Estimates, from a fitted model

Columns: ML-estimated volume per atom [Å^3]; ML-estimated melting temperature [kelvin]
Ca6InN5 is 17.59 1675
K4SrTe3O12 is 15.33 1379
thallium vanadium sulfide TlV3S8 is 20.2 1149
Cs2HOsC8O3F6 is 16.15 594
cesium thulium zinc sulfide CsTmZnS3 is 26.3 1570
sodium iron iodide Na6FeI8 is 34.5 705
SrYCuTe3 is 29.3 1439
PLa2MnS5 is 22.2 1520